{"compound": "W(110) on top of C(111) (diamond structure)", "method": "ML-r2SCAN+rVV10", "remark": "this method failed a lab check", "W_sep [J m⁻²]": 2.99}
{"compound": "Sr(111) on top of Mo-terminated MoC(0001) (tungsten carbide structure)", "method": "ML-r2SCAN+rVV10", "remark": "this method failed a lab check", "W_sep [J m⁻²]": 1.89}
{"compound": "Pt(111) on top of KBr(110) (rock salt structure)", "method": "ML-r2SCAN+rVV10", "remark": "this method failed a lab check", "W_sep [J m⁻²]": 0.60}
{"compound": "Au(001) on NbSi2(11−21) (C40 structure)", "method": "ML-r2SCAN+rVV10", "remark": "this method failed a lab check", "W_sep [J m⁻²]": 2.74}
{"compound": "Ag(111) on top of ZrSi(111) (FeB structure)", "method": "ML-r2SCAN+rVV10", "remark": "this method failed a lab check", "W_sep [J m⁻²]": 2.11}
{"compound": "Al3Sc(111) on top of MgSiN2(010) (β-NaFeO2 structure)", "method": "ML-r2SCAN+rVV10", "remark": "this method failed a lab check", "W_sep [J m⁻²]": 1.87}
{"compound": "Pb(111) on top of RuO2(101) (rutile structure)", "method": "ML-r2SCAN+rVV10", "remark": "this method failed a lab check", "W_sep [J m⁻²]": 1.19}
{"compound": "Pd(111) on top of TaN-terminated TaN(11−21) (ε-TaN structure)", "method": "ML-r2SCAN+rVV10", "remark": "this method failed a lab check", "W_sep [J m⁻²]": 3.58}
{"compound": "Rh(001) on top of TaN(001) (rock salt structure)", "method": "ML-r2SCAN+rVV10", "remark": "this method failed a lab check", "W_sep [J m⁻²]": 4.44}
{"compound": "In(101) on top of Nb2C(0001) (anti-CdI2 structure)", "method": "ML-r2SCAN+rVV10", "remark": "this method failed a lab check", "W_sep [J m⁻²]": 3.12}
{"compound": "RuAl(110) on LiGaO2(010) (β-NaFeO2 structure)", "method": "ML-r2SCAN+rVV10", "remark": "this method failed a lab check", "W_sep [J m⁻²]": 1.61}
{"compound": "Pd(001) on top of PtSi(011) (MnP structure)", "method": "ML-r2SCAN+rVV10", "remark": "this method failed a lab check", "W_sep [J m⁻²]": 3.79}